Estimates, from a fitted model

Columns: ML-estimated C11 [GPa]; ML-estimated atomic volume [Å³ per atom]
Ag1 Cd1 F3: 120 14.23
Dy0.7Sm0.3: 67 31.8
LaGa3: 110 21.6
Ca1.87Tm2.13Bi3: 100 29.8
Mo0.9Ir3.1: 613 14.27
Ni1 O6 Rh2 Zn2: 280 10.54
KNbSe3: 45 26.8
F6 Se1: 9 14.77